These calculated values have been blurred a little, so none is exact.

Approximate DFT (r2SCAN) | crystalline Pt₃W in contact with a-HfO₂, interfacial oxygen 4.5 nm⁻² (remark: a learned potential made the glass) | unrelaxed W_ad | 2.74 J m⁻²
With exchange and correlation described by approximate r²SCAN+rVV10, the work per unit area to rigidly separate the interface for monolayer WSSe (Se side down) on Nb(100) is about 1.2 J m⁻².
In the case of AgPb in contact with a-Al₂O₃ (remark: a learned potential made the glass), the unrelaxed W_ad from approximate DFT (r2SCAN) is 0.22 J m⁻².
[approximate DFT (r2SCAN)] The unrelaxed W_ad for crystalline Ta₃WN₄ in contact with a-Al₂O₃, interfacial oxygen 7 nm⁻² (remark: a learned potential made the glass) is about 3.14 J m⁻².
The table lists the approximate DFT (r2SCAN) unrelaxed W_ad for crystalline Au₃Mo in contact with a-HfO₂, interfacial oxygen 2 nm⁻² (remark: a learned potential made the glass) as 2.5 J m⁻².
In approximate r²SCAN+rVV10, the work per unit area to rigidly separate the interface associated with Mo(100)/ML MoS₂ (remark: the sheet didn't stay whole) is about 2.3 J m⁻².
Method: approximate r²SCAN+rVV10; property: work per unit area to rigidly separate the interface; structure: TiSe₂/ML MoSSe (S side down); value: about 0.22 J m⁻².
The unrelaxed W_ad obtained with approximate DFT (r2SCAN) for crystalline Nb₃Al in contact with a-HfO₂, interfacial oxygen 4.5 nm⁻² (remark: a learned potential made the glass) is 2.38 J m⁻².
Estimated unrelaxed W_ad for crystalline Ru₃Ir in contact with a-ZrO₂, interfacial oxygen 7 nm⁻² (remark: a learned potential made the glass) (approximate DFT (r2SCAN)): 1.89 J m⁻².
The entry for monolayer h-BN on Co(0001) records the approximate r²SCAN+rVV10 work per unit area to rigidly separate the interface as 1.3 J m⁻².
For largely disordered Pb₃Ti in contact with a-ZrO₂ (remark: a learned potential made the glass), we find the approximate DFT (r2SCAN) unrelaxed W_ad to be 1.2 J m⁻².
The unrelaxed W_ad for crystalline CdNb in contact with a-HfO₂ (remark: a learned potential made the glass), according to approximate DFT (r2SCAN), is about 1.81 J m⁻².
For crystalline WN in contact with a-HfSiO₄, interfacial oxygen 4.5 nm⁻² (remark: a learned potential made the glass), the unrelaxed W_ad expected from approximate DFT (r2SCAN) is 1.49 J m⁻².
